According to ML-HSE, Ag1 As1 Li4 O8 Zn1 (Pnma) has an estimated band-gap energy of 2.43 eV. At the ML model of a dielectric-dependent hybrid+SOC level, the β-AlxIn1−xGaO3 (x = 0.5)–β-(AlxGa1−x)2O3 (x = 0.25) heterointerface, coherently strained to (−201)-oriented β-Al0.5Ga1.5O3 (remark: this method failed a lab check) shows a valence band lineup (β-Al0.5In0.5GaO3 measured from β-Al0.5Ga1.5O3) of 0.48 eV. According to ML-r²SCAN+rVV10, Ga1 Li1 N4 Ti2 (I-42m) (temperature: 300) has an isotope-pure κ_ph at T = 300 K, averaged over directions (BTE, r2SCAN) of 41 W m-1 K-1. At the ML-r²SCAN+D4 level, a Zr(01-18) slab (R-3m) shows a surface formation energy of 1.85 J m⁻².